# Approximate values from a learned model for materials that may not exist

Ta3Ge (Cmmm) was studied in ML-DFT (r2SCAN), where its ε_2 at 2 eV excluding the intraband (Drude) term equals 24.3.

Within ML-DFT (r2SCAN), CoSi8Ni3Pd2 (R-3m) is found to have an ε_2 at 2 eV excluding the intraband (Drude) term of 15.5.